Properties predicted by machine learning for known or invented materials (not calculations):

Compound	Theory	Remark	Unrelaxed W_ad [J m-2]
largely disordered La₃Pt/a-SiO₂ gate stack	ML-r2SCAN	a learned potential made the glass	3.2
HfOs/a-HfO₂ gate stack, interfacial oxygen 4.5 nm⁻²	ML-r2SCAN	a learned potential made the glass	4.1
Ni₃Y/a-Al₂O₃ gate stack	ML-r2SCAN	a learned potential made the glass	2.4
Hf3Pb on amorphous Al2O3	ML-r2SCAN	a learned potential made the glass	1.5
Ni₃Al/a-ZrO₂ gate stack	ML-r2SCAN	a learned potential made the glass	2.0
MgNi/a-HfO₂ gate stack, interfacial oxygen 7 nm⁻²	ML-r2SCAN	a learned potential made the glass	3.6
CoNb/a-HfO₂ gate stack	ML-r2SCAN	a learned potential made the glass	2.9
YOs/a-SiO₂ gate stack	ML-r2SCAN	a learned potential made the glass	2.2
Hf3Ti on amorphous ZrO2 with 4.5 O/nm² between them	ML-r2SCAN	a learned potential made the glass	4.0
ReTi/a-Al₂O₃ gate stack, interfacial oxygen 7 nm⁻²	ML-r2SCAN	a learned potential made the glass	2.8
largely disordered Ag₃Ru/a-Al₂O₃ gate stack	ML-r2SCAN	a learned potential made the glass	0.9
AlZn/a-ZrO₂ gate stack	ML-r2SCAN	a learned potential made the glass	1.9
PbZr/a-ZrO₂ gate stack	ML-r2SCAN	a learned potential made the glass	1.7
crystalline PtW/a-Al₂O₃ gate stack	ML-r2SCAN	a learned potential made the glass	2.4
Ru₃Sc/a-SiO₂ gate stack	ML-r2SCAN	a learned potential made the glass	2.1
Al3Ca on amorphous Al2O3 with 2 O/nm² between them	ML-r2SCAN	a learned potential made the glass	1.9
PtTi₃/a-HfO₂ gate stack	ML-r2SCAN	a learned potential made the glass	3.8
crystalline YW on amorphous ZrO2 with 2 O/nm² between them	ML-r2SCAN	a learned potential made the glass	4.4
crystalline V3ZrN4 on amorphous SiO2	ML-r2SCAN	a learned potential made the glass	0.9
largely disordered Al₃Pt/a-Al₂O₃ gate stack, interfacial oxygen 4.5 nm⁻²	ML-r2SCAN	a learned potential made the glass	2.7
crystalline Al3MoN4 on amorphous ZrO2 with 7 O/nm² between them	ML-r2SCAN	a learned potential made the glass	4.8
crystalline NbAlN₂/a-ZrO₂ gate stack	ML-r2SCAN	a learned potential made the glass	3.1
Mo3Y on amorphous Al2O3	ML-r2SCAN	a learned potential made the glass	2.9
Ta₃Zr/a-Al₂O₃ gate stack	ML-r2SCAN	a learned potential made the glass	3.3
FeIr/a-ZrO₂ gate stack	ML-r2SCAN	a learned potential made the glass	2.2
crystalline HfMoC₂/a-Al₂O₃ gate stack, interfacial oxygen 7 nm⁻²	ML-r2SCAN	a learned potential made the glass	2.1
crystalline WRe/a-Al₂O₃ gate stack	ML-r2SCAN	a learned potential made the glass	2.4
PbRe on amorphous HfSiO4	ML-r2SCAN	a learned potential made the glass	0.2
crystalline ZrAlN2 on amorphous HfO2 with 2 O/nm² between them	ML-r2SCAN	a learned potential made the glass	3.9
Co3Ti on amorphous ZrO2 with 7 O/nm² between them	ML-r2SCAN	a learned potential made the glass	3.6
CuPb on amorphous Al2O3	ML-r2SCAN	a learned potential made the glass	0.2
crystalline MoTaN₂/a-HfO₂ gate stack, interfacial oxygen 4.5 nm⁻²	ML-r2SCAN	a learned potential made the glass	4.5